Approximate values from a learned model for real and hypothetical materials (not first-principles results):

When MgxZn1−xO (x = 0.125)/AlxGa1−xN (x = 0.75), pseudomorphic on Al0.4375Ga0.5625N(0001) is calculated with ML-HSE06 with spin–orbit coupling (remark: this method failed a lab check), the Ec(Al0.75Ga0.25N) - Ec(Mg0.125Zn0.875O) is 1.17 eV.

We ran ML-HSE06 with spin–orbit coupling on AlxGa1−xAs (x = 0.8125)/AlP, pseudomorphic on GaAs(001) (remark: this method failed a lab check) and found that its Ec(AlP) - Ec(Al0.8125Ga0.1875As) is -0.54 eV.

We ran ML-r²SCAN+rVV10 with HSE06 band edges on the α-SnWO4(010)/tetragonal InGaSb2(100) [zincblende (110)] heterointerface and found that its Ev(SnWO4) - Ev(InGaSb2) is -1.29 eV.

When RhZn on amorphous Al2O3 is calculated with ML-r2SCAN meta-GGA (remark: a learned potential made the glass; this method failed a lab check), the EWF is 4.12 eV.

We ran ML-r²SCAN with HSE06 band edges on ZnTe(001) contacted by RhAs (remark: this method failed a lab check) and found that its barrier height ΦBn is 1.32 eV.

When tetragonal RbNaZnSe2 [No. 119] is calculated with ML-r²SCAN+rVV10, the electron effective mass m* is 0.211 mₑ.

We ran ML-r²SCAN+rVV10 with HSE06 band edges on the W(110)/ML ZrSe2 junction (remark: this method failed a lab check) and found that its barrier height ΦBn is 0.37 eV.

When cubic TiN(100) deposited on zinc-blende ZnTe(110) is calculated with ML-r²SCAN+rVV10 with HSE06 band edges (remark: this method failed a lab check), the barrier height ΦBn is 0.85 eV.

When the (010) surface of Na7O2(PO4) [Cm] (from the bulk band edges) is calculated with ML-HSE06 hybrid DFT, the ionisation energy is 3.79 eV.

When migration of the S vacancy in orthorhombic Mg2HfS4 [No. 62] (ion charge: -2, path: the easiest) is calculated with ML-r²SCAN+rVV10 on a learned potential's paths, the activation barrier for hopping is 1.11 eV.

When the zinc–lanthanum anti-site defect pair in hexagonal La2ZnC [No. 194] (charge: 0) is calculated with ML-r2SCAN meta-GGA, the ΔE for site exchange of a nearby atom pair is 2.71 eV.

When melt-quenched amorphous Si29.2Y4.3Sr2.5O56.9N7 is calculated with ML-r2SCAN meta-GGA (remark: a learned potential made the glass), the formation energy per atom is -2.81 eV per atom.